Predictions of a model fitted to DFT for materials that may not exist:

- HgCuLiSiTe₄ (space group #82): ML-r2SCAN shear modulus of elasticity 17 GPa
- non-crystalline phosphorus gallium zinc oxide (P₀.₅₉Ga₀.₃₂Zn₀.₀₉O₂.₀₄₅): ML-r2SCAN+rVV10 (remark: a learned potential made the glass) mass per unit volume 3.2 g/cm^3
- In₇SbTe₁₂(001) surface (space group #62), from the bulk band edges: ML-r2SCAN+rVV10 ionization energy 5.4 eV
- ZnP₄ (zinc tetraphosphide) (space group #92), point defect Pd(P), in the growth environment that most promotes this defect: ML-r2SCAN with HSE06 band edges (remark: further charges may be stable) defect formation energy with EF halfway between the VBM and CBM 1.7 eV
- GaCa₆Sr₁₁BaP₂ (space group #160): ML-r2SCAN bulk modulus B 16 GPa
- amorphous C55H45 at 1.821 g/cm³: ML-r2SCAN+rVV10 (remark: a learned potential made the glass) formation energy per atom (E_form) 0.1 eV atom⁻¹
- Nb₂Ge₂O₉/4H-SiC: ML-r2SCAN with hybrid band edges (remark: a learned potential made the glass; this method failed a lab check) conduction band discontinuity (Nb₂Ge₂O₉ minus 4H-SiC) 0.3 eV
- Gd2Co17 (space group R-3m): ML-r2SCAN formation energy per atom 0.0 eV atom⁻¹